Surrogate-model predictions

We ran ML-predicted r2SCAN+rVV10 on AlB2-type YSi2 (10-11) with a Mg (0001) overlayer and found that its work per unit area to separate the interface into two free surfaces is 1.39 J m⁻². When SrN6 (011) with a CuAl (11-2) overlayer is calculated with ML-predicted r2SCAN+rVV10 (remark: this method failed a lab check: work of separation), the work per unit area to separate the interface into two free surfaces is 0.76 J m⁻². We ran ML-predicted r2SCAN+rVV10 on YbIn (111) with a La10Si8O3 (10-10) overlayer and found that its work per unit area to separate the interface into two free surfaces is 1.99 J m⁻². When Li2AgSb (110) with a MgAl2O4 (110) overlayer is calculated with ML-predicted r2SCAN+rVV10, the work per unit area to separate the interface into two free surfaces is 1.01 J m⁻².